Estimates, from a fitted model

Columns: ML-estimated static dielectric constant; ML-estimated Debye temperature Θ_D [kelvin]; ML-estimated band gap energy [eV]; ML-estimated energy of formation [eV/atom]
TaRuO₄: 27.7 477 1.08 -2.19
FeN₂O₆: 6.3 284 2.93 -0.62
PbSn0.41Ti0.59O3: 720 309 3.33 -2.14
lithium dimolybdate: 9.3 354 3.54 -2.14
Sc₄Sm₃NaTe₉Se₂: 20.1 207 0.72 -1.57
K4Na2Si4Ni2O13: 7.3 461 4.64 -2.52
CaVNO2: 16.2 470 1.92 -2.32
Ga₃V₅Ti₃Yb₂O₂₆: 15.5 470 2.73 -2.78
Ga3Al3CF20: 5.5 477 8.57 -3.26
MgO₇Sr₂Ti₂: 54 556 3.49 -3.37
Pt₃AgI₁₂Br: 9.8 122 0.87 -0.23
Nd₀.₉₇La₁.₀₃Zr₂O₇: 27.9 498 4.86 -3.84
RbRhO2: 9.5 343 1.78 -1.26